Machine-learning estimates, not calculations

[estimated HSE06] C in Fd-3m, interstitial Ni next to interstitial O (remark: shallow levels aren't counted): transition level below conduction band (+1/0) = 3.32 eV
[surrogate r2SCAN] SiC in P63mc, S migration by the vacancy mechanism, 4H, on Si's site, paired with a vacancy of Si, charge +2: activation energy for migration = 5.98 eV